Learned estimates of DFT results for known or invented materials.

formula, symmetry, system, method, H adsorption energy (HSE06+D4) [eV]
LaPt2In, No. 194, (10-13)-oriented surface, an ML model of the study of adsorption in HSE06+D4 (starting from r2SCAN's structures), -0.63